amorphous As–Sb–S (64 at.% As, 8 at.% Sb and 28 at.% S) was studied in ML-r²SCAN+D3 (remark: a learned potential made the glass), where its ΔEf equals 0.04 eV atom⁻¹.
amorphous Si-Ta-O-N (cation ratio Si:Ta = 67:33, N/(N+O) = 0.14) was studied in ML-DFT (r2SCAN) (remark: a learned potential made the glass), where its ΔEf equals -2.60 eV atom⁻¹.
amorphous AlLaTaOx (Al:La:Ta = 58:30:12) was studied in ML-DFT (r2SCAN) (remark: a learned potential made the glass), where its ΔEf equals -3.32 eV atom⁻¹.
amorphous Ta45Si36Al19 oxynitride with 29% N was studied in ML-DFT (r2SCAN) (remark: a learned potential made the glass), where its ΔEf equals -2.32 eV atom⁻¹.
amorphous Bi–Ga–S (36 at.% Bi, 8 at.% Ga and 56 at.% S) was studied in ML-r²SCAN+D3 (remark: a learned potential made the glass), where its ΔEf equals -0.41 eV atom⁻¹.
amorphous Si-Al-Sc-O-N (cation ratio Si:Al:Sc = 53:28:19, N/(N+O) = 0.1) was studied in ML-DFT (r2SCAN) (remark: a learned potential made the glass), where its ΔEf equals -2.89 eV atom⁻¹.
amorphous Y-Si-Ti-O-N (cation ratio Y:Si:Ti = 55:36:9, N/(N+O) = 0.37) was studied in ML-DFT (r2SCAN) (remark: a learned potential made the glass), where its ΔEf equals -2.69 eV atom⁻¹.
Within ML-DFT (r2SCAN), amorphous lanthanum silicon tantalum oxide (Si/(La+Si+Ta) = 0.19, Ta/(La+Si+Ta) = 0.05) (remark: a learned potential made the glass) is found to have a ΔEf of -3.47 eV atom⁻¹.